All values below are estimates from a machine-learned model of what the named method would give, not calculations or measurements. Some random noise has been added.

If ML-predicted DFT (r2SCAN) is used for the Ta(110)/Nb2O5(111) (B-type pentoxide type) interface with 5.0 S atoms per square nanometre (remark: not checked against measurements), the resulting impurity-modified work of separation is 0.1 J/m2.
Method: ML-predicted DFT (r2SCAN); property: work of separation (relaxed, with the impurity staying on whichever surface gives the lower energy); structure: Ir(111)/MoB2(10-14) (rhombohedral MoB2 type) with B at 3/4 monolayer coverage between film and substrate (remark: not checked against measurements); value: 3.4 J/m2.
Estimated film-substrate work of separation (including relaxation, with the impurity remaining on the surface where it is more stable) for the Sn(100)/Al2O3(100) (β-gallia structure) boundary decorated with H at an areal density of 13.3 nm^-2 (remark: this method failed a lab check: a work of adhesion's change between two substrates) (ML-predicted r2SCAN+rVV10): 0.3 J/m2.
For TiN(001) on HfC(001) (rock salt type) with 1.4e15 atoms/cm² of N where the two meet (remark: not checked against measurements), the relaxed adhesion energy (work per area to split the interface, minimized over which surface keeps the impurity) at the ML-predicted DFT (r2SCAN) level of theory is about 0.62 J/m2.
Checked the ML-predicted r2SCAN+rVV10 relaxed work of separation (cost per unit area of detaching the film, with the impurity on the more favourable face) for an overlayer of Sn(100) on TiSi(210) (FeB type) with a sheet density of 4.1e14 B atoms per cm² at the buried interface (remark: this method has passed no lab check, and failed one on pairs that react) and got 1.9 J/m2.
The ML-predicted DFT (r2SCAN) result for the interfacial work of separation of an overlayer of TiN(001) on NbB(010) (CrB type) with 1.1e15 atoms/cm² of Al at the buried interface (remark: not checked against measurements) is about 1.11 J/m2.
Q: What is the ML-predicted DFT (r2SCAN) relaxed work of adhesion for an overlayer of CuZn(110) on GaN(10-10) (wurtzite type) with an amount of B equivalent to 0.38 ML at the buried interface (remark: not checked against measurements)? A: about 2.1 J/m2.
For the relaxed separation energy per unit area for SiO2(111) (α-cristobalite structure) covered first with 10.5 atoms/nm² of N and then with Rh(111) (remark: this method failed a lab check: a work of adhesion's change between two substrates), the ML-predicted r2SCAN+rVV10 value is 0.7 J/m2.
Next is an overlayer of In(101) on Ti5Si3(10-10) (Mn5Si3 type) with C at 1/4 monolayer coverage at the buried interface (remark: this method has passed no lab check, and failed one on pairs that react), where ML-predicted r2SCAN+rVV10 puts the work of separation at 1.6 J/m2.
